Source of all values: a machine-learned model estimating the named method's output, not calculations or measurements. Some random noise has been added.

The complex binding energy (sum of the two neutral formation energies minus that of the neutral pair) obtained with surrogate HSE06 for a complex of In on the Si sublattice and the Nb_i defect at nearest-neighbour separation in SiGe (F-43m) is 1.78 eV.
The binding energy (cost of moving the two defects far apart, all species neutral) that surrogate HSE06 assigns to one In atom in place of a host Ge atom adjacent to Pt on the Ge sublattice in SiGe, ordered as zinc blende (the real alloy is random) is about 0.2 eV.
Within the surrogate HSE06 approximation, the binding energy (separated minus paired, all defects neutral) for substitutional Au on the Ge site and one Zr atom in an interstitial position side by side in SiGe (F-43m) takes the value 2.0 eV.
According to surrogate HSE06, the interstitial trapping energy for a cluster of four Al substituted next to a vacancy in Ge (Fd-3m) after capturing an interstitial Hf atom (remark: all defects neutral) equals 1.6 eV.
If you need the interstitial-to-cluster binding energy for an interstitial Mo atom trapped by a vacancy with three Bi on neighbouring lattice sites in silicon (remark: all defects neutral), surrogate HSE06 gives 1.2 eV.
Q: What is the surrogate HSE06 interstitial trapping energy for the defect in silicon made by adding a single Ti interstitial to a single S4V defect (remark: all defects neutral)? A: 0.82 eV.
Surrogate HSE06 | an interstitial Zr atom bound to a vacancy with three Ga on neighbouring lattice sites in germanium | capture energy (drop in energy on adding one neutral interstitial to the neutral cluster) | 2.7 eV
[surrogate HSE06] The defect-pair binding energy for one Al atom in place of a host Ge atom as a nearest neighbour of an extra S atom between lattice sites in SiGe, ordered as zinc blende (the real alloy is random) (remark: all defects neutral) is about 0.6 eV.
Property: neutral complex binding energy; system: the nearest-neighbour pair of substitutional O on the Ge site and substitutional Y on the Si site in SiGe, ordered as zinc blende (the real alloy is random); surrogate HSE06 value: 3.7 eV.
In the case of the 1NN complex of a single Y atom replacing Si with an interstitial Ni atom in SiGe (F-43m) (remark: all defects neutral), the pair binding energy from surrogate HSE06 is 1.69 eV.
